Surrogate-model predictions for materials that may not exist (not simulated directly):

formula & method & remark & per-atom formation energy [eV atom⁻¹] \\
\hline
amorphous (HfO$_2$)$_{0.802}$(Y$_2$O$_3$)$_{0.108}$(Ga$_2$O$_3$)$_{0.09}$ & ML-r2SCAN+rVV10 & a learned potential made the glass & -3.54 \\
amorphous Sb$_{34}$Te$_{44}$S$_{22}$ (at.%) & ML-r2SCAN+rVV10 & a learned potential made the glass & -0.06 \\
amorphous (ZrO$_2$)$_{0.734}$(Lu$_2$O$_3$)$_{0.108}$(Y$_2$O$_3$)$_{0.082}$(La$_2$O$_3$)$_{0.076}$ & ML-r2SCAN+rVV10 & a learned potential made the glass & -3.74 \\
amorphous (In$_2$O$_3$)$_{0.493}$(GeO$_2$)$_{0.507}$ & ML-r2SCAN+rVV10 & a learned potential made the glass & -1.78 \\
amorphous Co$_{44}$Fe$_{37}$B$_{19}$ (at.%) & ML-r²SCAN & a learned potential made the glass & 0.02 \\
amorphous Si$_{0.75}$La$_{0.18}$Y$_{0.07}$O$_{0.918}$N$_{0.638}$ & ML-r2SCAN+rVV10 & a learned potential made the glass & -2.36 \\
amorphous (Al$_2$O$_3$)$_{0.361}$(HfO$_2$)$_{0.463}$(ZrO$_2$)$_{0.177}$ & ML-r2SCAN+rVV10 & a learned potential made the glass & -3.47 \\
amorphous (In$_2$O$_3$)$_{0.294}$(SnO$_2$)$_{0.529}$(La$_2$O$_3$)$_{0.176}$ & ML-r2SCAN+rVV10 & a learned potential made the glass & -2.22 \\
amorphous W58H42 at 2.738 g/cm³ & ML-r2SCAN+rVV10 & a learned potential made the glass & 0.44 \\
amorphous Ti58W42 oxide & ML-r2SCAN+rVV10 & a learned potential made the glass & -2.76 \\
amorphous Hf$_{0.7}$Sc$_{0.18}$Al$_{0.12}$O$_{0.705}$N$_{0.763}$ & ML-r2SCAN+rVV10 & a learned potential made the glass & -2.62 \\
amorphous Ge$_4$Si$_{21}$Te$_{75}$ (at.%) & ML-r2SCAN+rVV10 & a learned potential made the glass & 0.04 \\
amorphous (ZnO)$_{0.83}$(In$_2$O$_3$)$_{0.064}$(SiO$_2$)$_{0.106}$ & ML-r2SCAN+rVV10 & a learned potential made the glass & -1.78 \\
amorphous (SiO$_2$)$_{0.54}$(SnO$_2$)$_{0.46}$ & ML-r2SCAN+rVV10 & a learned potential made the glass & -2.34 \\
amorphous (HfO$_2$)$_{0.53}$(PbO)$_{0.38}$(ZrO$_2$)$_{0.09}$ & ML-r2SCAN+rVV10 & a learned potential made the glass & -2.97 \\
amorphous Ge$_{29}$Sb$_{13}$Se$_{58}$ (at.%) & ML-r2SCAN+rVV10 & a learned potential made the glass & -0.17 \\